crystal & method & remark & energy of formation [eV per atom] \\
\hline
amorphous B46Ir24La23Si7 oxide & ML-r2SCAN+rVV10 & a learned potential made the glass & -2.63 \\